Task: estimate the ML model of a dielectric-dependent hybrid with spin–orbit coupling result for the KSbO3/AgTaxNb1−xO3 (x = 0.25) heterojunction, coherently strained to (001)-oriented SrZr0.25Hf0.75O3 (remark: this method failed a lab check).
Answer: hole barrier from the first layer into the second -0.72 eV

Q: What does an ML model of a dielectric-dependent hybrid with spin–orbit coupling give for the BaxPb1−xZrO3 (x = 0.5)/PbZrO3 heterojunction, coherently strained to (001)-oriented BiScO3 (remark: this method failed a lab check)?
A: The hole barrier from the first layer into the second is -0.22 eV.